Within ML-r2SCAN meta-GGA, SrCoSc2S6 in P63/mcm is found to have a formation enthalpy of -1.58 eV atom⁻¹.

A neutral missing Zn atom (VZn) in HfPtZn in Pnma (Zn-rich) was studied in ML-DFT (PBEsol), where its formation enthalpy equals 1.51 eV.

Within an ML model of a dielectric-dependent hybrid + SOC, β-Al1.5In0.25Ga0.25O3/β-(AlxGa1−x)2O3 (x = 0.625) on a (001) β-Al0.5Ga1.5O3 substrate (remark: this method failed a lab check) is found to have a band offset VBM(β-Al1.5In0.25Ga0.25O3) − VBM(β-Al1.25Ga0.75O3) of -0.05 eV.

Within ML-r2SCAN meta-GGA, K2RuH6 in Fm-3m is found to have an isotropic average of the lattice thermal conductivity tensor at 300 K without isotopic disorder (phonon Boltzmann equation, r2SCAN meta-GGA) of 3.5 W/m-K.

Within ML-HSE06 hybrid DFT, Ta3Ti3MoWN10 in P21 is found to have a predicted energy gap of 0.00 eV.

Within an ML model of a dielectric-dependent hybrid + SOC, BaZr0.75Ti0.25O3/La0.5Bi0.5LuO3 on CaZrO3(001) (remark: this method failed a lab check) is found to have a band offset CBM(La0.5Bi0.5LuO3) − CBM(BaZr0.75Ti0.25O3) of 0.80 eV.

Within an ML model of the study of a defect (r2SCAN, against HSE06's band edges, with one trapped carrier's self-interaction removed), interstitial Al in BiAlO3 in R3c (remark: further charges may be stable) is found to have a defect formation energy (DFE) with EF at the center of the band gap, under defect-favoring growth conditions of 3.93 eV.

Within ML-r2SCAN with HSE06's shift, Al-doped Bi2O3 glass (22 cation % Al) (remark: a learned potential made the glass; this method failed a lab check) is found to have a predicted optical gap E_opt from Tauc extrapolation of 3.18 eV.

Within ML-r2SCAN+rVV10 with HSE06 band edges, Tl(0001) on MgGa2O4(001) (spinel structure) is found to have an electron injection barrier of 1.06 eV.

N on the O site (NO) in CaSiO3 (calcium metasilicate) in C2/c was studied in ML-r2SCAN with HSE06 band edges (remark: further charges may be stable), where its (0/-1) level relative to the valence band maximum equals 2.28 eV.

Within ML-r2SCAN meta-GGA, amorphous Ta56Ba44 oxide (remark: a learned potential made the glass) is found to have a static dielectric constant ε0 of 14.2.

The (100) surface of C4Sb2O12 in Pm was studied in ML-r2SCAN+rVV10, where its surface energy σ equals 0.26 J/m².

the Si8In15GaO40 (100) surface in Cm was studied in ML-r2SCAN meta-GGA, where its surface energy σ equals 0.96 J/m².

AlSnBSb3 in P-4m2 was studied in ML-r2SCAN meta-GGA, where its direction-averaged coefficient of linear thermal expansion (CLTE) at 300 K equals 6.5 ppm/K.

Zn (0001) [P63/mmc]/SiO2 (001) [I-42d] was studied in ML-r2SCAN+rVV10 with HSE06 band edges (remark: this method failed a lab check), where its electron injection barrier equals 3.31 eV.

Within ML-DD-RSH-CAM, a missing O atom (VO) in ThTiO4 in R-3m (remark: further charges may be stable) is found to have a (0/-1) level relative to the valence band maximum of 5.20 eV.

Li3MnO4 (lithium manganate(V)) in Imm2 was studied in ML-r2SCAN+U, where its predicted energy gap equals 2.12 eV.

A (211)-oriented surface of zvyagintsevite (Pd3Pb) was studied in ML-r2SCAN meta-GGA, where its work function φ equals 4.40 eV.

Pd-doped Ru at 450 K was studied in ML-r2SCAN meta-GGA, where its ΔG_seg at grain boundaries equals -0.39 eV.

Within ML-r2SCAN+D3, S-Te-Sb-As glass (26 at.% Te, 13 at.% Sb and 10 at.% As, balance S) (remark: a learned potential made the glass) is found to have a predicted band gap Eg excluding band-tail states of 1.24 eV.

Ba4ZrSb4 in P-1 (at 300 K) was studied in ML-r2SCAN meta-GGA, where its lattice thermal conductivity κ_pure of isotopically pure material equals 0.70 W/m-K.

N on the S site (NS) in AlS (aluminum monosulfide) in R-3m was studied in ML-HSE06 hybrid DFT (remark: further charges may be stable), where its (0/-1) level relative to the valence band maximum equals 0.58 eV.

lanthanum silicon oxide glass (La0.66Si0.34O1.67) was studied in ML-r2SCAN with HSE06's shift (remark: a learned potential made the glass; this method failed a lab check), where its predicted optical gap E_opt from Tauc extrapolation equals 5.74 eV.

C26H46O4 in P-1 was studied in ML-r2SCAN meta-GGA, where its me* equals 8.8 m₀.